Surrogate-model predictions

## Sr$_{3}$SnO(110)/MgWO$_{4}$(010) interface
surrogate r2SCAN+rVV10 results
remark: this method failed a lab check: work of separation
work of separation: 0.76 J m⁻²

## Cu$_{2}$CdSnTe$_{4}$(001)/ZnCl$_{2}$(010) interface
surrogate r2SCAN+rVV10 results
work of separation: 0.53 J m⁻²

## Y$_{6}$WO$_{12}$(11$\bar{2}$0)/RbSmSe$_{2}$(10$\bar{1}$4) interface
surrogate r2SCAN+rVV10 results
work of separation: 0.86 J m⁻²

## Y$_{2}$BiO$_{2}$(001)/RbLaO$_{2}$(10$\bar{1}$4) interface
surrogate r2SCAN+rVV10 results
remark: this method failed a lab check: work of separation
work of separation: 0.94 J m⁻²

## NbSe$_{2}$(0001)/ThN(110) interface
surrogate r2SCAN+rVV10 results
work of separation: 2.24 J m⁻²

## Pt$_{3}$Sn(111)/C49-structured TiSi$_{2}$(111)
surrogate r2SCAN+rVV10 results
remark: this method has passed no lab check, and failed one on pairs that react
work of separation: 3 J m⁻²

## LaMg(110)/MoSe$_{2}$(0001) interface
surrogate r2SCAN+rVV10 results
remark: this method failed a lab check: work of separation
work of separation: 0.96 J m⁻²

## ZnF$_{2}$(101)/LiI(110) interface
surrogate r2SCAN+rVV10 results
work of separation: 0.67 J m⁻²